Predictions of a model fitted to DFT for materials that may not exist:

Crystal & Space group & Functional & Energy spacing of the two uppermost valence bands [eV] \\
\hline
CsInAl2Br8 & R-3 & ML-r2SCAN+rVV10 & 0.863 \\
C9H11Br2FO5 & P-1 & ML-r2SCAN+rVV10 & 0.017 \\
C13H12N2O4 & P21 & ML-r2SCAN+rVV10 & 0.002 \\
HfSn(PS4)2 & C2/m & ML-r²SCAN & 0.265 \\
MgTiTeO6 & P-31c & ML-r²SCAN & 0.000 \\
C17H21RuO & P-1 & ML-r2SCAN+rVV10 & 0.088 \\
CsK2ScF6 & I4/mcm & ML-r²SCAN & 0.000 \\
CsH4F5 & I41/a & ML-r²SCAN & 0.000 \\
La3AuSiS7 & P63 & ML-r²SCAN & 0.010 \\
Cs5AsGe4Se12 & P42/m & ML-r2SCAN+rVV10 & 0.001 \\
C2H8BiGeZnCl4 & P21 & ML-r2SCAN+rVV10 & 0.128 \\
P24H16Br4Cu2NiN8 & P-1 & ML-r2SCAN+rVV10 & 0.034 \\
Cs2K3Rb4In3Cl18 & P-1 & ML-r2SCAN+rVV10 & 0.002 \\
K2CaCeSe4 & P2/m & ML-r2SCAN+rVV10 & 0.073 \\
Pb2MgUO6 & P21/c & ML-r²SCAN & 0.026 \\
Cs2Ca2BiAs & P4mm & ML-r2SCAN+rVV10 & 0.000 \\
AgAs4N7 & Pmn21 & ML-r²SCAN & 0.002 \\
RaAcAgS3 & Cmcm & ML-r2SCAN+rVV10 & 0.001 \\
KCaGaF6 & Imma & ML-r²SCAN & 0.010 \\
Ba4Sb2SiO11 & Cmc21 & ML-r2SCAN+rVV10 & 0.003 \\
Na2ThAs2 & P-3m1 & ML-r²SCAN & 0.000 \\
Si12H12N6O4 & C2/c & ML-r2SCAN+rVV10 & 0.054 \\
K2Cd6Te7 & P42nm & ML-r2SCAN+rVV10 & 0.002 \\
Fr4NaLaTl3Br11 & P4122 & ML-r2SCAN+rVV10 & 0.108 \\
Cs2NaYbBr6 double perovskite & - & ML-r2SCAN+rVV10 & 0.000 \\
strontium borophosphate & P4mm & ML-r²SCAN & 0.560 \\
CeHfN3H & P3m1 & ML-r²SCAN & 0.338 \\
FrNaZnH4 & P21/m & ML-r²SCAN & 0.096 \\
TeAg2SnS4 & P-1 & ML-r²SCAN & 0.236 \\
C13H14S3O4Pt & C2 & ML-r2SCAN+rVV10 & 0.128 \\
ZrThN2Se & I4mm & ML-r²SCAN & 0.115 \\
CsTl2BSe3 & P21/m & ML-r2SCAN+rVV10 & 0.209 \\